Estimated by a model fitted to DFT

1. monoclinic HfO2 (P21/c), one Si atom in place of a host O atom and a single Ta atom replacing Hf side by side: ML-predicted HSE06 fixed-charge binding energy (q = +5) -0.57 eV